monoclinic Ag<sub>2</sub>CaF<sub>6</sub>Sr [P2<sub>1</sub>/c, No. 14] by ML-r²SCAN => hole effective mass 11 m_0